Machine-learning estimates, not calculations

P6/mmm ThIr5(10-10) on Pm-3m RuAl(100) by ML-predicted r2SCAN+rVV10 => work of separation 4.88 J/m²
hcp Os(10-10) deposited on tetragonal BaS₃(100) by ML-predicted r2SCAN+rVV10 (remark: this method failed a lab check: work of separation) => work of separation 2.84 J/m²
hexagonal YB₂(10-10) deposited on anti-ThCr2Si2-type Gd₂BiO₂(001) by ML-predicted r2SCAN+rVV10 => work of separation 3.14 J/m²
fcc Au(110) deposited on tetragonal Ti₅Te₄(100) by ML-predicted r2SCAN+rVV10 => work of separation 1.12 J/m²